Machine-learned estimates follow: all values approximate what the named method would give, and none is a calculation or measurement. Some random noise has been added.

Going by ML-predicted r2SCAN, the dopant segregation energy (positive if the dopant prefers the semiconductor interior to every interface site) for Fe at an interstitial site at the ZrSi/Si(110) interface (remark: an idealized interface) should be -2.8 eV.
Density functional theory with ML-predicted r2SCAN puts the bulk-to-interface segregation energy for an interface between NbAl₃ and Si(100) containing the O interstitial (remark: an idealized interface) at about -0.4 eV.
For the YPt₂ (relaxed from COD 2310882)/Si(110) heterointerface hosting substitutional P on the Si site (remark: an idealized interface), ML-predicted r2SCAN gives the segregation energy per dopant atom as about -0.95 eV.
Based on ML-predicted r2SCAN, the best-site segregation energy for B at an interstitial site at the interface of Si(111) with an overlayer of Hf₃Si₂ (remark: an idealized interface) is estimated at -3.46 eV.
Q: What is the ML-predicted r2SCAN segregation energy (best interface site versus semiconductor bulk, negative values favour pile-up) for an extra Au atom between lattice sites at the interface of Si(100) with an overlayer of Y₀.₈Al₀.₂O₁.₅ (remark: an idealized interface; a learned potential made the glass)? A: -2.0 eV.
The entry for the TaYO₄/Si(100) interface with the Mn interstitial (remark: an idealized interface; a learned potential made the glass) records the ML-predicted r2SCAN solute segregation energy (energy with the dopant at its preferred interface site less that with it in the semiconductor) as about -0.10 eV.
As for one Co atom in an interstitial position in the interfacial region of Hf₂Pd/Si(100) (remark: an idealized interface), the bulk-to-interface transfer energy (dopant energy at the best interface site minus that in the semiconductor) with ML-predicted r2SCAN comes out at about -1.7 eV.
Going by ML-predicted r2SCAN, the segregation energy (best interface site versus semiconductor bulk, negative values favour pile-up) for one In atom in place of a host Si atom at the plane of contact between W and SiGe(110) (remark: an idealized interface) should be -0.6 eV.
What does ML-predicted r2SCAN give for the bulk-to-interface transfer energy (dopant energy at the best interface site minus that in the semiconductor) of a substitutional Si atom at the interface between Er₅Si₃ and Ge(111) (remark: an idealized interface)? -0.3 eV.
Density functional theory with ML-predicted r2SCAN puts the minimum segregation energy (interface minus semiconductor interior, at the most favourable site) for In occupying one Si site at the interface of Si(111) with an overlayer of Ir₂Si (Co2Si type) (remark: an idealized interface) at -1.68 eV.
Method: ML-predicted r2SCAN; property: energy of segregation (dopant at the optimal interface site minus dopant in the semiconductor); structure: TaIr₃ on Si(100) with Zr at an interstitial site at the interface (remark: an idealized interface); value: -2.04 eV.
Entry for interstitial Co sitting between the Ta₃Sn film and the Si(111) surface (remark: an idealized interface): ML-predicted r2SCAN segregation energy (best interface site versus semiconductor bulk, negative values favour pile-up) = about -2.4 eV.
